compound & space group & functional & minimum unscreened plasma energy over polarizations [eV] \\
\hline
Ti15B2Te5 & Pm & ML-r2SCAN+rVV10 & 1.3 \\
hexagonal Zn$_4$Rh$_2$InGe & P-6m2 & ML-r2SCAN meta-GGA & 3.7 \\
trigonal AgGaZn & P3m1 & ML-r2SCAN meta-GGA & 7.7 \\
YPd & Cmcm & ML-r2SCAN meta-GGA & 3.7 \\
tetragonal Nb$_3$Au & P4/mmm & ML-r2SCAN meta-GGA & 5.0 \\
tetragonal Sr$_3$ScMg$_4$ & P4/mmm & ML-r2SCAN meta-GGA & 3.1 \\
tetragonal Zr$_2$AgAu$_2$Zn$_3$ & P-4m2 & ML-r2SCAN meta-GGA & 3.8 \\
hexagonal NaCdAs & P-62m & ML-r2SCAN meta-GGA & 0.9 \\
monoclinic Zr$_4$IrPd$_3$ & Pm & ML-r2SCAN meta-GGA & 2.6 \\
hexagonal LaCr$_2$Ag$_2$Au$_4$ & P6/mmm & ML-r2SCAN meta-GGA & 3.2 \\
WNi15Zn4 & P4/mmm & ML-r2SCAN meta-GGA & 1.9 \\
Ti2Mn2Co2InGa & Pmc21 & ML-r2SCAN meta-GGA & 1.9 \\